Surrogate-model predictions

| formula | symmetry | system | functional | remark | result |
|---|---|---|---|---|---|
| diamond | - | Be on C's site next to interstitial F | estimated HSE06 | shallow levels aren't counted | ε(0/-1) above the valence band maximum 0.93 eV |
| bixbyite In2O3 | - | Li_In substitution paired with Si in place of one In atom | ML-estimated HSE06 | shallow levels aren't counted | CBM-referenced depth of ε(+2/+1) 2.13 eV |
| La2O3 | P-3m1 | scandium migration by the interstitial mechanism, hexagonal, charge +3 | estimated HSE06 | - | migration energy 1.35 eV |
| zinc-blende GaSb | - | Cr interstitial immediately neighbouring interstitial Cl | ML-predicted HSE06 | - | binding energy (positive if they attract) (between neutral defects) 0.77 eV |
| θ-Al2O3 | - | silicon substituting for aluminum next to an extra, interstitial nitrogen atom | estimated HSE06 | shallow levels aren't counted | E(+3/+2) − E_VBM 0.17 eV |
| wurtzite ZnO | P63mc | interstitial C directly beside substitutional Ag on the Zn site | ML-HSE06 | - | binding energy (positive if they attract) (between neutral defects) 1.88 eV |
| rutile (TiO2) | - | Mo_Ti-Ni_Ti complex | surrogate HSE06 | - | pair binding energy at total charge 0 0.35 eV |
| wurtzite GaN | P63mc | O at a site normally held by N and substitutional Hf on the Ga site side by side | estimated HSE06 | - | binding energy of the pair in charge state 0 -0.25 eV |
| zinc-blende ZnS | - | substitutional W on the Zn sublattice paired with a N_i interstitial | ML-predicted HSE06 | - | E_B (neutral) 2.04 eV |
| β-Si3N4 | - | Na_Si-P_N complex | ML-predicted HSE06 | - | energy released by the reaction Na_Si(0) + P_N(0) → Na_Si–P_N(0) 3.61 eV |
| monoclinic ZrO2 | - | 1NN complex of the Zr monovacancy with an interstitial Co atom | surrogate HSE06 | - | energy lowering upon pairing, v_Zr(-4) + Co_i(+2) → v_Zr–Co_i(-2) 3.76 eV |
| silicon | - | N_i defect as a nearest neighbour of substitutional Ag on the Si site | ML-estimated HSE06 | - | binding energy (positive if they attract) (Ag_Si(0) + N_i(0) → Ag_Si–N_i(0)) 1.45 eV |
| SiC | F-43m | Sc migration by the vacancy mechanism, 3C, on Si's site, paired with a vacancy of Si, charge +3 | ML-HSE06 | - | hopping barrier for long-range diffusion 5.57 eV |
| wurtzite AlN | P63mc | Ta atom occupying an Al site paired with a vacancy on the Al site | ML-predicted HSE06 | shallow levels aren't counted | thermodynamic charge transition level (-1/-2) from the valence band 5.07 eV |
| ZB GaAs | - | vanadium interstitial defect neighboring Te at the As position | surrogate HSE06 hybrid DFT | - | binding energy (positive if they attract) (Te_As(+1) + vanadium_i(+1) → Te_As–vanadium_i(+2)) -0.19 eV |
| HfZrO4 | Pc | S on O's site next to Ti on Hf's site, an ordered alloy | estimated HSE06 | - | binding energy (positive if they attract) (S_O(+4) + Ti_Hf(0) → S_O–Ti_Hf(+4)) 1.49 eV |
| polar orthorhombic HfO2 | - | nearest-neighbour configuration of substitutional C on the O site and a single Be atom replacing Hf | ML-predicted HSE06 | - | binding energy of the pair in charge state -4 -0.68 eV |
| ZnTe | - | C_i carrying total charge -2, zinc-blende | ML-estimated HSE06 | - | energy barrier for diffusion (excluding formation) 0.99 eV |
| wurtzite BeO | - | K interstitial beside substitutional F on the O sublattice | estimated HSE06 | shallow levels aren't counted | +2/0 level relative to the VBM 6.48 eV |
| zinc-blende InP | - | interstitial P atom and As occupying one In site on neighbouring sites | surrogate HSE06 | - | binding energy with pair and constituents neutral 1.54 eV |
| rock-salt MgO | - | 1NN complex of one Al atom in place of a host Mg atom with the P_Mg substitutional defect | ML-HSE06 | - | association energy for Al_Mg(+1) + P_Mg(+1) → Al_Mg–P_Mg(+2) -0.08 eV |
| rhombohedral LaAlO3 | R-3c | vacancy on the La sublattice immediately neighbouring substitutional C on the Al site | surrogate HSE06 | - | reaction energy gain for C_Al(+3) + v_La(0) → C_Al–v_La(+3) 1.2 eV |
| rutile GeO2 | - | Ti_Ge-Cr_i complex | ML-HSE06 | shallow levels aren't counted | +1/0 level, VBM-referenced 3.28 eV |
| garnet Y3Al5O12 | - | interstitially diffusing Cr, q = +3 | estimated r2SCAN | - | migration barrier 1.17 eV |
| orthorhombic Si2N2O | - | As at an O site paired with an extra, interstitial Cu atom | ML-HSE06 | - | binding energy (positive if they attract) (between neutral defects) 3.92 eV |
| Y2O3 | - | S(i)^0, bixbyite | ML-estimated r2SCAN | - | long-range migration barrier 1.21 eV |
| β-Ga2O3 | - | interstitial Cu next to interstitial Cu | ML-estimated HSE06 | shallow levels aren't counted | location of ε(+4/+3) above the valence band edge 1.35 eV |
| YF3 | - | -1 state of interstitially diffusing Sb, orthorhombic | ML-predicted r2SCAN | - | activation energy for migration 0.63 eV |
| germanium | - | first-neighbour pair formed by the Li interstitial and a single Ge interstitial | ML-predicted HSE06 | - | binding energy (positive if they attract) (Ge_i(+2) + Li_i(+1) → Ge_i–Li_i(+3)) -0.21 eV |
| BAs | - | Ta on the B site paired with a B vacancy in charge state -1, zinc-blende | ML-r2SCAN | - | migration barrier 3.67 eV |
| bulk 2H-WS2 | - | B on W's site next to Cu on W's site | ML-estimated HSE06 | shallow levels aren't counted | 0/-1 level, VBM-referenced 0.33 eV |
| α-quartz SiO2 | P3221 | substitutional Lu on the Si sublattice beside B in place of one Si atom | ML-estimated HSE06 | - | binding energy of the complex formed via B_Si(0) + Lu_Si(0) → B_Si–Lu_Si(0) 1.71 eV |